Crystal  Space group  Method  Remark  Predicted bandgap energy [eV]
Cd(OH)Br  P21  ML-r2SCAN+rVV10  -  2.46
Sr$_2$MgAl$_3$  P4$_1$22  ML-r²SCAN  -  0.00
Th3Te  Cmcm  ML-r²SCAN  -  0.00
MgScMnCr3RuRh12  C2  ML-r²SCAN  -  0.00
Pt$_3$Ni$_2$  I4/mmm  ML-r²SCAN  -  0.00
RbCs$_2$Bi$_3$S$_6$  P-3m1  ML-r2SCAN+rVV10  -  1.66
LiBa$_{26}$S$_{26}$I  F-43m  ML-GGA-PBEsol  -  2.19
BiSc6Te4  Cmcm  ML-r²SCAN  -  0.00
CaNRu$_3$  I4mm  ML-r²SCAN  -  0.00
RbNaS2O7  P-1  ML-r²SCAN  -  6.24
Sr$_5$Cu$_{12}$GeSi$_6$Se$_{24}$  C2  ML-r2SCANh  -  1.71
MgPd6Hg2  C2/m  ML-r²SCAN  -  0.00
Ho3Al2Se  P-3m1  ML-r²SCAN  4f levels left out  0.00
Sr2Pd5Sb2  Ibam  ML-r²SCAN  -  0.00
La$_4$CuTe$_3$  I-4m2  ML-r2SCAN+rVV10  -  0.00
YTe$_3$  Cmcm  ML-r²SCAN  -  0.00
K$_3$H$_2$Br  P-3m1  ML-r2SCAN+rVV10  -  3.91
Tb$_5$AsTe$_5$  C2/m  ML-r2SCAN+rVV10  4f levels left out  0.00
ZrSnW$_2$N$_6$  P-3  ML-r2SCAN+rVV10  -  0.50
HgAl$_4$  R-3m  ML-r²SCAN  -  0.00
Na$_2$CoV$_2$O$_7$  P-42$_1$m  ML-r2SCAN+U  -  2.66
La3Mg9Al22Ru9  I4/mmm  ML-r²SCAN  -  0.00
hexagonal CuNi3HfB  P6/mmm, hexagonal  ML-r²SCAN  -  0.00
FeSnAs  P4/nmm  ML-r2SCAN+rVV10  -  0.00